ML estimates (not calculations).

ML-r2SCAN run on Co₃MnTe₄ (P4̄3m) finished: modulus of elasticity in shear = 17.7 GPa
ML-PBEsol run on BeSi₇C₇ (P3m1) finished: modulus of elasticity in shear = 184 GPa
ML-r²SCAN+rVV10 run on TlMnCuAlSe₄ (I4̄) finished: modulus of elasticity in shear = 11.7 GPa
ML-r²SCAN+rVV10 run on TmN (Fm-3m) finished: modulus of elasticity in shear = 154 GPa
ML-r²SCAN+rVV10 run on Sr₂PdAuSb₂ (P6̄m2) finished: modulus of elasticity in shear = 28.9 GPa
ML-r2SCAN run on Ca₃ZnO₄ (P3₁21) finished: modulus of elasticity in shear = 49 GPa
ML-r2SCAN run on RbCu₂Mg₃O₆ (R3̄m) finished: modulus of elasticity in shear = 60 GPa
ML-r2SCAN run on K₁₈AlGa₂Sb₉ (P2₁/m) finished: modulus of elasticity in shear = 8.3 GPa